Surrogate-model predictions

| Crystal | Method | Remark | Result |
|---|---|---|---|
| cubic TaN(100) on Zr3AlN(010) | estimated r²SCAN+rVV10 | - | work of interfacial separation 3.4 J/m² |
| NbIr(101) on YPd3(100) | estimated r²SCAN+rVV10 | - | work of interfacial separation 3.8 J/m² |
| Pd(001) coating on α-cristobalite-structured SiO2(101) | estimated r²SCAN+rVV10 | this method failed a lab check: a work of adhesion's change between two substrates | work of separation (WoS) 0.4 J/m² |
| Bi(0001) on GaAs(111)A | estimated r²SCAN+rVV10 | this method failed a lab check: work of separation | work of interfacial separation 0.7 J/m² |
| PdAs2(100) on Hf3Te2(001) | estimated r²SCAN+rVV10 | - | work of interfacial separation 0.4 J/m² |
| Pt(111) coating on VB(101) | estimated r²SCAN+rVV10 | this method has passed no lab check, and failed one on pairs that react | work of separation (WoS) 4.5 J/m² |
| P63/mmc Mg(0001) on Fm-3m HfO2(111) | estimated r²SCAN+rVV10 | this method failed a lab check: work of separation | work of interfacial separation 0.6 J/m² |
| P4/mmm FePd(101) on Cmcm YGe(010) | estimated r²SCAN+rVV10 | - | work of interfacial separation 2.8 J/m² |
| Pn-3m SiC2N4(111) on R-3c TeO3(0001) | estimated r²SCAN+rVV10 | - | work of interfacial separation 1.6 J/m² |
| LaPb3(100) on tetragonal HfO2(001) | estimated r²SCAN+rVV10 | this method failed a lab check: work of separation | work of interfacial separation 1.3 J/m² |
| Li2S(111) on Mg4Nb2O9(0001) | estimated r²SCAN+rVV10 | - | work of interfacial separation 1.1 J/m² |
| Pm-3m Ni3Si(100) on I4/mcm Ir3Si(001) | estimated r²SCAN+rVV10 | - | work of interfacial separation 5.6 J/m² |
| NbO(100) on LiI(100) | estimated r²SCAN+rVV10 | this method failed a lab check: work of separation | work of interfacial separation 0.8 J/m² |
| ZrPtGe(001) on Ga2AsP(100) [zincblende (110)] | estimated r²SCAN+rVV10 | this method failed a lab check: work of separation | work of interfacial separation 1.7 J/m² |
| AlAs(110) on TlF(100) | estimated r²SCAN+rVV10 | - | work of interfacial separation 0.3 J/m² |
| BaNbO3(100) on PtSn(10-10) | estimated r²SCAN+rVV10 | - | work of interfacial separation 1.3 J/m² |